Approximate values from a learned model (not calculations)

At the ML-r²SCAN level, O2 Pr2 Te1 (space group P-3m1) shows an averaged LO-phonon energy E_LO of 44.2 meV.

According to ML-r2SCAN, of the electrons alone, at long wavelengths, HgBaS2 (space group P4/n) has a n_max − n_min of 0.109.